Estimates for ideal, clean interfaces

Formula; Method; Remark; Work of separation [J/m²]
tetragonal HfO2 (100) grown on monoclinic ZnWO4 (010); estimated r2SCAN+rVV10; -; 1.17
orthorhombic HfSi2 (001) grown on cubic NiAl (110); estimated r2SCAN+rVV10; -; 2.85
P6/mmm SrPd5(10-10) on P42/mmc PtS(101); estimated r2SCAN+rVV10; this method failed a lab check: work of separation; 2.03
Fm-3m TiC(100) on F-43m GaP(110); estimated r2SCAN+rVV10; this method failed a lab check: work of separation; 1.02
cubic ZrC (100) grown on hexagonal AuSn (10-11); estimated r2SCAN+rVV10; -; 1.84
B2 HoRh (110) grown on C15 MgCu2 (111); estimated r2SCAN+rVV10; -; 2.86
Pm-3m MgAu(100) on C2/m Ta2Te3(20-1); estimated r2SCAN+rVV10; -; 1.13
Ba (110)/GaN (11−20); estimated r2SCAN+rVV10; this method failed its lab check; 1.48
cubic LaB6 (111) grown on hexagonal Si3N4 (10-10); estimated r2SCAN+rVV10; this method failed a lab check: work of separation; 1.89
Cmcm Zr3AlN(001) on Pm-3n Mo3Si(111); estimated r2SCAN+rVV10; -; 4.02
monoclinic Ni5Ge3 (110) grown on hcp Er (10-10); estimated r2SCAN+rVV10; -; 3.69
NaCl-type NdTe (100) grown on trigonal La2O2S (01-11); estimated r2SCAN+rVV10; this method failed a lab check: work of separation; 0.67